Estimates, from a fitted model

# ML-estimated refractive index; ML-estimated compression modulus [GPa]; ML-estimated Debye θ [kelvin]; ML-estimated thermal conductivity [W/(m K)]; ML-estimated band gap [eV]
GeOSe: 2.1 24.1 233 4.3 3.0
Rb2Zn2(SeO4)3: 1.6 32.9 276 1.5 4.5
K3MgSi2O6F: 1.5 65 472 1.5 6.8
Zn2Hg2H2Te2O11: 2.0 95 284 1.8 3.0
KAlS2 (No. 15): 1.9 25.1 260 2.4 4.4
Na8MnO6 (No. 148): 1.8 64 489 3.1 2.0
Rb3Sm(VO4)2: 1.8 46.4 292 1.7 3.6
Ag4.6Fe0.4TeO6: 2.4 98 252 1.2 1.5
ZnSb2C2: 3.3 52 278 6.6 1.2
EuClF (europium(II) chloride fluoride): 1.8 56 261 1.9 3.4
KH4C3S3P3O: 1.9 10.7 219 1.7 3.3
Cs2FeF5: 1.5 23.4 204 1.4 3.9
Al2Ge6Mg3O18: 1.7 137 574 5.6 6.2
RbBaBr3: 1.7 17.2 140 0.74 6.3
La3Ga5O12 (lanthanum gallium garnet) (No. 230): 2.0 153 486 6.1 4.4
Rb3FeC6N6: 1.6 26.8 235 1.6 4.1